{"compound": "Ag(100) contact to ML WSi2N4", "method": "ML-r2SCAN+rVV10 with HSE06 band edges", "remark": "this method failed a lab check", "barrier height ΦBn [eV]": 0.61}
{"compound": "VS2 contact to ML MoSSe (S side down)", "method": "ML-r2SCAN+rVV10 with HSE06 band edges", "remark": "this method failed a lab check", "barrier height ΦBn [eV]": 1.11}
{"compound": "Mg(0001) contact to ML SnS2", "method": "ML-r2SCAN+rVV10 with HSE06 band edges", "remark": "this method failed a lab check", "barrier height ΦBn [eV]": 0.50}
{"compound": "As(0001) contact to ML ZrSe2", "method": "ML-r2SCAN+rVV10 with HSE06 band edges", "remark": "this method failed a lab check", "barrier height ΦBn [eV]": 0.23}
{"compound": "monolayer WSSe (S side down) on Al(110)", "method": "ML-r2SCAN+rVV10 with HSE06 band edges", "remark": "this method failed a lab check", "barrier height ΦBn [eV]": 0.31}
{"compound": "Ir(100) contact to ML PdS2", "method": "ML-r2SCAN+rVV10 with HSE06 band edges", "remark": "this method failed a lab check", "barrier height ΦBn [eV]": 0.75}
{"compound": "monolayer HfSe2 on Mg(10-10)", "method": "ML-r2SCAN+rVV10 with HSE06 band edges", "remark": "this method failed a lab check", "barrier height ΦBn [eV]": 0.16}
{"compound": "Pb(100) contact to ML PtTe2", "method": "ML-r2SCAN+rVV10 with HSE06 band edges", "remark": "this method failed a lab check", "barrier height ΦBn [eV]": 0.66}